Output of a DFT surrogate

According to ML-r²SCAN+rVV10, Au(001) on BeO(10−10) (wurtzite structure) (remark: this method failed a lab check) has a work of separation of 0.61 J/m².
At the ML-r²SCAN+rVV10 level, Bi(0001) in contact with Li2O(110) (antifluorite structure) (remark: this method failed a lab check) shows a work of separation of 0.35 J/m².